Estimated by a model fitted to DFT

crystal	space group	system	method	remark	(+1/-1) CTL above the VBM [eV]
monoclinic HfO2	P21/c	N on O's site next to interstitial Be	surrogate HSE06	shallow levels aren't counted	4.82